Machine-learning estimates, not calculations

compound	functional	remark	ideal work of separation [J/m2]
monoclinic Nb2O5 (100)/β-TeO3 (0001) interface	estimated r2SCAN+rVV10	-	1.85
orthorhombic PdGe (011)/orthorhombic Y3Ge5 (011) interface	estimated r2SCAN+rVV10	-	1.73
oP10-CrB4 (101)/orthorhombic Cr3C2 (100) interface	estimated r2SCAN+rVV10	-	4.49
cubic YH2 (111)/cubic CuCl (110) interface	estimated r2SCAN+rVV10	this method failed a lab check: work of separation	1.25
rhombohedral RbYS2 (0001)/rock-salt MgO (100) interface	estimated r2SCAN+rVV10	-	0.15
P63/mmc Hf(10-10) on Fm-3m Ag(110)	estimated r2SCAN+rVV10	-	2.66
R-3c TeO3(0001) on P42/mnm MnF2(100)	estimated r2SCAN+rVV10	-	0.91
trigonal AgScSe2 (10-10)/tetragonal LuPO4 (100) interface	estimated r2SCAN+rVV10	-	0.47
tetragonal Nb3B2 (111)/orthorhombic Cu2GeTe3 (010) interface	estimated r2SCAN+rVV10	-	2.48
tetragonal BaHI (001)/orthorhombic ScAlN2 (110) [wurtzite (10-10)] interface	estimated r2SCAN+rVV10	-	0.62
hexagonal YCuO2 (10-10)/orthorhombic K2PtS2 (011) interface	estimated r2SCAN+rVV10	-	0.59
α-Ti2Se (010)/cubic Mo3Si (111) interface	estimated r2SCAN+rVV10	-	3.86
AuCu3-type TmIn3 (100)/cubic YZn (110) interface	estimated r2SCAN+rVV10	-	2.14
cubic MgAg (110)/cubic SrHg (110) interface	estimated r2SCAN+rVV10	-	1.48
Pnnm Zr2Se(010) on P63/mmc Re(0001)	estimated r2SCAN+rVV10	-	3.6
Pm-3m TbMg(110) on I4/mcm Co2B(211)	estimated r2SCAN+rVV10	-	3.35